To the reader: each result here is what a machine-learned model estimates the named functional would give, not a calculation or measurement. Some random noise has been added.

System: a complex of a Pd interstitial defect and a Nb interstitial defect (Pd_i–Nb_i) in silicon-I; functional: ML-DFT-HSE06; pair binding energy (neutral pair from neutral constituents, positive = bound): about 1.2 eV.
The short answer is that the ML-DFT-HSE06 trap binding energy (last interstitial only, all species neutral, positive if trapped) for Ge containing the H_i defect attached to the InV complex is 2.0 eV.
In the case of a defect pair of a substitutional Mo atom and a substitutional In atom (Mo_Si–In_Si) in silicon-I, the pairing energy (positive means attraction) for neutral pair from neutral constituents from ML-DFT-HSE06 is 0.0 eV.
Note that the ML-DFT-HSE06 binding energy (positive if they attract) (between neutral defects) for the Y–H complex (Y_Si–H_Si) in zinc-blende SiGe (an ordered alloy) is 2.2 eV.
Evaluating the incremental interstitial binding energy for a single Pt interstitial held at a vacant site bordered by two Ga in substitutional positions in diamond-cubic Ge (Fd-3m) (remark: all defects neutral) with ML-DFT-HSE06 gives 3.89 eV.
Here the binding energy of the complex (energy released on pairing) for neutral pair from neutral constituents for the N_Ge-Cu_i associate in diamond-cubic Ge is given by ML-DFT-HSE06 as 1.6 eV.
Within ML-DFT-HSE06, the binding energy (positive if they attract) (between neutral defects) for a nearest-neighbor Al<sub>Si</sub>–B<sub>Si</sub> pair in zinc blende SiGe (F-43m, ordered mixed crystal) comes to 0.26 eV.
For the interstitial detachment energy (cost of moving the added interstitial far from the cluster, all species neutral) for the Ni interstitial attached to a vacancy with one Sn on neighbouring lattice sites in diamond cubic Si (Fd-3m), the ML-DFT-HSE06 value is 2.59 eV.
The ML-DFT-HSE06 data give the association energy (> 0 is attractive) for neutral defects for Pd at an interstitial site neighboring a substitutional Mn dopant in Si (silicon) as 1.7 eV.
If ML-DFT-HSE06 is used for a silver–cobalt defect pair (Ag_i–Co_Ge) in diamond-cubic germanium (Fd-3m), the resulting binding energy Eb (neutral pair from neutral constituents, > 0 is attractive) is about 1.7 eV.
The short answer is that the ML-DFT-HSE06 complex binding energy for neutral pair from neutral constituents (positive if bound) for Y on Si's site next to interstitial S in zinc-blende SiGe (F-43m, an ordered alloy) is 2.2 eV.
